Estimates, from a fitted model

For each compound: ML-estimated band-gap energy [electron-volts]; ML-estimated average atomic volume [Å³ per atom]; ML-estimated formation enthalpy [eV/atom]; ML-estimated melting point [kelvin]; ML-estimated bulk modulus [GPa]
HIn(Mo2O5)2 1.15 11.27 -1.92 1505 150
ZnRhO2 1.44 11.33 -1.23 1670 170
Tl2Ga2Se3O 1.89 24.4 -0.82 1005 33
Fe2.14Ti0.86O4 1.21 11.02 -2.15 1694 140
KNaMo3O9.8S0.2 3.15 15.11 -2.06 908 34
Ba0.4K0.6SbO3 3.23 14.22 -2.09 1631 130
TlSnAsS4 1.88 25.8 -0.38 733 20
Al2Ag2Bi2Se3Cl8 1.99 26.5 -1.05 686 25
Li1.9Cu0.1In2S5 2.20 20.9 -0.95 1099 46
LiMnN 1.61 10.37 -0.58 1392 90
Na3Ni(BO2)5 3.68 10.49 -2.44 1210 68
Sb4SeS7 [Pc] 1.60 24.4 -0.24 761 27
O0.84S0.16 4.98 15.75 -0.37 160 6.4
RbLaCdSe3 2.64 31.6 -1.57 1318 24
Mg3Pd0.04B1.96O6 4.28 9.38 -2.94 1658 130
Sn0.83V0.1488Fe0.0062S2 [P-3m1] 1.58 22.6 -0.55 1041 31
Co0.98Mn0.02Cl2 3.88 21.3 -1.08 870 26
CsAl5Cd4S12 3.43 24.0 -1.19 1328 35
RbLu7Te11 1.14 33.8 -1.49 1731 35
Ti0.95Rh0.05O2 3.08 10.74 -3.18 2009 210
Ca(MgP)2 2.15 21.7 -1.12 1801 58
BaSb3 0.37 34.1 -0.62 1081 31
Zn2CoSO6 [C2/c] 3.91 11.72 -1.67 1259 80
MgAg2GeSe4 1.85 25.2 -0.54 1070 49
BaGe8O6F4 3.16 17.39 -1.87 869 29
ScCsTe2 1.78 35.9 -1.46 1462 29
Ca4CuPtN4 0.94 15.88 -0.79 1514 90
Cd0.02In0.98Se0.01As0.99 0.50 27.9 -0.28 1151 58
LiFeP0.8As0.2O4 3.46 10.69 -2.27 1276 90
CeAlS3 2.02 21.4 -1.92 1629 71
Se0.67S0.33 2.08 26.5 0.00 459 14
Pb0.98Sr0.02SO4 [Pnma] 5.11 13.36 -1.60 1017 57